Estimates, from a fitted model

# ML-estimated elastic stiffness constant C11 [GPa]; ML-estimated formation enthalpy [eV/atom]; ML-estimated volume per atom [Å³]; ML-estimated Young's modulus [GPa]
Sr2CaSO6, 170, -2.83, 13.28, 129
Tc0.98Re0.02, 470, -0.06, 14.33, 338
dysprosium ruthenate, 330, -2.50, 11.89, 222
SmSb12Pt4, 160, -0.51, 24.8, 99
Fe0.54Mn0.46, 170, -0.02, 12.09, 198
Nb3Se0.03Sn0.97, 240, -0.18, 18.47, 115
SrAg2IF3, 67, -2.13, 19.47, 39.7
Mg0.99Mn0.01H2O2, 160, -1.92, 8.19, 88
HI3 (R-3, rhombohedral), 12, 0.02, 34.6, 11.7
NdTlO2, 130, -2.49, 18.31, 82
Nb3.7Ge0.3 (Pm-3n), 270, -0.11, 17.84, 160
AlCO3, 340, -2.39, 9.03, 211
ZrCd (P4/mmm, tetragonal), 140, -0.18, 21.5, 100
NbSnMoC, 290, -0.35, 14.90, 206
Cu0.97Au0.03 (Fm-3m, cubic), 170, -0.01, 11.93, 130
Cs3Zr2Ni3Cl17, 34, -1.80, 27.2, 23.9